# Properties predicted by machine learning for real and hypothetical materials (not first-principles results)

Calculations on the (01-18) surface of Ti4C3Ir (R-3m) with an ML model of the study of adsorption in HSE06 (starting from r2SCAN's structures) yield a ΔE_H* (HSE06) of -1.02 eV.
Calculations on the (110) surface plane of CN2ClO2 (P2_1/c) with an ML model of the study of adsorption in HSE06+D4 (starting from r2SCAN's structures) yield a HSE06-D4 adsorption energy of OH of 1.67 eV.
With ML-r2SCAN meta-GGA, we obtain for the (11-20) surface plane of Y6NbBi2 (P-62m) a sulfur adsorption energy calculated with the r²SCAN functional of -3.88 eV.
With ML-RPBE, we obtain for the (130) surface plane of Hf3OS3 (I-4) a DFT-RPBE adsorption energy E_ads of O of -2.43 eV.
With ML-r2SCAN meta-GGA, we obtain for the (10-10) surface plane of PtAg (P6_3/mmc) a sulfur adsorption energy calculated with the r²SCAN functional of -1.32 eV.
Calculations on the (11-23) surface plane of ScMo2Ga2Co2 (P6_3/mmc) with an ML model of the study of adsorption in HSE06+D4 (starting from r2SCAN's structures) yield a C* adsorption energy ΔE_ads (hybrid DFT, HSE06+D4) of 1.28 eV.
With ML-r2SCAN meta-GGA, we obtain for the (11-20) surface of CdBe4Se5 (P3m1) an adsorption energy of HCOO calculated with the r²SCAN functional of -1.01 eV.
With an ML model of the study of adsorption in HSE06 (starting from r2SCAN+rVV10's structures), we obtain for the (111) surface of EuPdIn2 (Cmcm) a ΔE_H* (HSE06) of -0.14 eV.
With ML-r2SCAN meta-GGA, we obtain for the (010) surface of Mg9Sb3As2P (Cm) a hydrogen adsorption energy calculated with the r²SCAN functional of 0.15 eV.
Calculations on the (001) surface plane of Sr9Ca3DyBPt3 (Pmmm) with ML-RPBE yield a DFT-RPBE adsorption energy E_ads of H of -0.61 eV.
With ML-r2SCAN meta-GGA, we obtain for the (11-20) surface plane of TiTaV2C3 (R3m) a hydrogen adsorption energy calculated with the r²SCAN functional of -1.19 eV.
Calculations on the (001) surface plane of Li7Sc3O2 (I4/mmm) with ML-RPBE yield a DFT-RPBE adsorption energy E_ads of O of -2.46 eV.